These calculated values have been blurred a little, so none is exact

When silicon-vacancy-assisted migration of silicon-site nitrogen in 3C-SiC (-1 charge state, unpaired electrons: 2) is calculated with approximate DFT (r2SCAN), the Em (3D) is 6.31 eV.

When a pair made of a hydrogen interstitial defect and a hydrogen interstitial defect in alpha-Al2O3 (R-3c, rhombohedral) is calculated with approximate hybrid DFT (HSE06), the (+2/0) transition level above the valence band is 4.17 eV.

We ran approximate hybrid DFT (HSE06) on a pair made of a substitutional yttrium impurity at the zirconium site and a substitutional fluorine impurity at the oxygen site in ordered Hf0.5Zr0.5O2 (Pc, monoclinic) (ordered alloy structure) and found that its binding energy Eb (Fermi level in the middle of the gap, energy released on pairing) is 0.12 eV.

When a pair made of an aluminum vacancy and a substitutional beryllium impurity at the aluminum site in AlN is calculated with approximate hybrid DFT (HSE06) (remark: Be_Al–v_Al(+1) can rearrange into a lower defect; the host may rearrange around Be_Al–v_Al(+1); Be_Al–v_Al can rearrange into a lower defect), the (+1/0) donor level above the valence band is 1.39 eV.